| formula | symmetry | functional | result |
|---|---|---|---|
| cubic Pt7Tc | #225 | ML-r2SCAN, from the Fermi surface | average plasma frequency 5.48 eV |
| rhombohedral Zr10SiC2N2 | #166 | ML-r2SCAN | unscreened plasma frequency 2.37 eV |
| tetragonal PdIrCoZrSr | #123 | ML-r2SCAN | unscreened plasma frequency 2.86 eV |
| tetragonal InMg4La15 | #123 | ML-r2SCAN | unscreened plasma frequency 2.74 eV |
| cubic Pt2NiFeAl4 | #225 | ML-r2SCAN | unscreened plasma frequency 4.66 eV |
| monoclinic Fe5Zr2SiB2 | #6 | ML-r2SCAN | unscreened plasma frequency 1.78 eV |
| hexagonal Au3Rh4Ni2Zr18 | #189 | ML-r2SCAN | unscreened plasma frequency 2.38 eV |
| monoclinic Ti3Au2Co | #4 | ML-r2SCAN | unscreened plasma frequency 1.92 eV |